These calculated values have been blurred a little, so none is exact.

For Fe migration by the vacancy mechanism in BAs (F-43m, zinc-blende, on B's site, paired with a vacancy of B, charge -3, unpaired electrons: 1) (remark: If the spin changes on the way, to 3 unpaired electrons, the barrier in r2SCAN could be as low as 2.51 eV; In HSE06 the form with 3 unpaired electrons is 0.38 eV lower, and its own barrier is 2.86 eV; In r2SCAN, in the smaller cell, this record's own spin lies at only 2.30 eV at the highest saddle of the path with 3 unpaired electrons), we find the approximate r²SCAN migration barrier (in all three dimensions) to be 3.14 eV.
The value we adopt for the approximate HSE06 migration barrier (along [1 0 1]) of Co hopping between interstitial positions in monoclinic ZrO2 (P21/c, No. 14, charge state +2, unpaired electrons: 1) (remark: If the spin changes on the way, to 3 unpaired electrons, the barrier in r2SCAN could be as low as 2.90 eV; If the spin changes on the way, to 3 unpaired electrons, the barrier in HSE06 could be as low as 2.59 eV) is about 3.30 eV.
What does approximate r2SCAN+rVV10 with HSE06 band edges give for the conduction offset (film less substrate) of MoS2(0001) [P63/mmc] grown on CsF(100) [Fm-3m]? -4.75 eV.
Density functional theory with approximate r²SCAN puts the valence band offset (Ge less Si) for the Ge-on-Si(110) heterointerface at 0.9 eV.
Evaluating the lowest energy found relative to the nearest pair (charge -1, 3.89 Å apart) for the C_Si–B_Si pair in beta-Si3N4 with approximate r²SCAN gives 0.13 eV.
The short answer is that the approximate r²SCAN activation energy of diffusion for migration of the Co_Cu–v_Cu pair in Cu is about 2.00 eV.
For the complex formed by a vanadium-on-Si substitution and a F-on-C substitution in 4H-SiC, the metastable transition level below conduction band (+2/+1) at the approximate HSE06 level of theory is 1.84 eV.
The hole barrier from the first layer into the second that approximate HSE06 + SOC assigns to the InAs/AlxGa1−xSb (x = 0.875) heterojunction grown on GaSb(001) is -0.42 eV.
With the approximate r2SCAN (Ansatz, on a learned potential's structure, coarse mesh) functional, the segregation energy per defect for a vacancy-containing (10-14) grain boundary in ruthenium (expanded site and compressed site both vacant) works out to about -1.5 eV.
At the approximate HSE06 level, the transition level below conduction band (+2/+1) for the S_Si–S_Si pair in Si is 0.40 eV.
In the case of the F_i–Ge_Si pair in 4H-SiC (P63mc, No. 186), the binding energy (positive if they attract) (between neutral defects) from approximate HSE06 is about 0.5 eV.
The value we adopt for the approximate r2SCAN+rVV10 with HSE06 band edges conduction offset (film less substrate) of CdSe(10-10) [P63mc] grown on GaN(100) [F-43m] is about -0.86 eV.
We report the approximate r²SCAN segregation energy (from the interior of AlAs) for an interstitial fluorine atom at the interface of AlAs grown on (001)-oriented GaAs (1.56×10¹⁴ per cm²) as -0.12 eV.
The approximate HSE06 number for the binding energy (positive if they attract) (Fermi level at the valence band's top) of the H_i–v_O pair in ZnO is about -0.99 eV.
The short answer is that the approximate r2SCAN+rVV10 with HSE06 band edges valence offset (film less substrate) for InP(100) [F-43m] grown on BaZrN2(001) [P4/nmm] is 0.58 eV.
Applied to K hopping between interstitial positions in MgO (charge state +1) (remark: The lowest form's or the saddle's largest moves, in the smaller cell and then in HSE06, add up to over 0.8 Å, so HSE06's value is less sure), approximate HSE06 gives the migration barrier (in all three dimensions) as 1.06 eV.
The approximate HSE06 number for the transition level below conduction band (-1/-3) of the Hf_Al–C_O pair in α-Al2O3 (R-3c, No. 167) (remark: C_O–Hf_Al(-3) has rearranged away from the named sites; the host may rearrange around C_O–Hf_Al(-3)) is 0.33 eV.
